Estimated by a model fitted to DFT

{"formula": "Pnma NiSi(001) on F-43m LiAlGe(110)", "xc": "ML-predicted r2SCAN+rVV10", "remark": "this method failed a lab check: work of separation", "work of interfacial separation [J m-2]": 1.93}
{"formula": "Pnma BiCuS2(100) on Fd-3m Ge(111)", "xc": "ML-predicted r2SCAN+rVV10", "work of interfacial separation [J m-2]": 1.6}
{"formula": "FeSi-type PdGa(100) deposited on γ-Ni(100)", "xc": "ML-predicted r2SCAN+rVV10", "work of interfacial separation [J m-2]": 4.06}
{"formula": "cubic La(111) deposited on face-centered cubic Al(100)", "xc": "ML-predicted r2SCAN+rVV10", "work of interfacial separation [J m-2]": 2.27}
{"formula": "hexagonal NiAs(10-10) deposited on hexagonal Cr₂AlC(10-10)", "xc": "ML-predicted r2SCAN+rVV10", "work of interfacial separation [J m-2]": 1.56}
{"formula": "Pnma NiGe(011) on Pnna GeAsSe(001)", "xc": "ML-predicted r2SCAN+rVV10", "remark": "this method failed a lab check: work of separation", "work of interfacial separation [J m-2]": 0.44}
{"formula": "hexagonal VB₂(10-11) deposited on rhombohedral RbLuSe₂(0001)", "xc": "ML-predicted r2SCAN+rVV10", "remark": "this method failed a lab check: work of separation", "work of interfacial separation [J m-2]": 0.44}
{"formula": "cubic Mo₃Ge(110) deposited on hexagonal YSi₂(10-10)", "xc": "ML-predicted r2SCAN+rVV10", "work of interfacial separation [J m-2]": 4.78}